Estimates from a network trained on simulations for known or invented materials

With ML-r2SCAN, we obtain for the (100) surface of Sr3Ge15TeO35 (P-1) an ionization potential (IP) of 6.38 eV.

Calculations on ZrH deposited on SiGe (001) with ML-r2SCAN yield an areal energy density of the interface of -0.26 J m⁻².